Estimates, from a fitted model

# ML-estimated shear modulus [GPa]; ML-estimated point of fusion [K]; ML-estimated highest phonon frequency [cm⁻¹]
ZnGa0.8Al1.2O4: 100, 2031, 749
LaBiCrS6: 28, 1325, 404
ScZn3P3: 50, 1498, 358
Ti2AlC0.8N0.2: 120, 2227, 662
Pd2CeZrO6 (Fm-3m): 63, 1805, 686
Mg5Si: 23, 854, 332
HgS4I2O6: 10, 553, 1025
Zn0.7178Co0.0222Fe0.18Mg0.08Al1.99O4: 100, 2016, 809
Li14Cr2C8O: 47, 1253, 1020
Ca5MnGa3: 23, 1043, 228
Ca2Cd: 14, 998, 168
KBr0.92Te0.08: 7.4, 959, 132
Zr5MnSi: 59, 1737, 322
PCl5: 4.4, 252, 608
Ca0.8La0.2FeAs2: 43, 1460, 281
Ti0.92Mo0.08: 39, 1629, 275